{"formula": "Bi5Sb3S", "sg": "P4122", "xc": "ML-r2SCAN", "density of electronic states at εF [per eV per atom]": 0.133}